Estimated by a model fitted to DFT

## o-hafnium oxide (space group Pca21), (Br_O–Sc_Hf) defect complex
ML-HSE06 results
remark: shallow levels aren't counted
(0/2−) level relative to the valence band maximum: 5.41 eV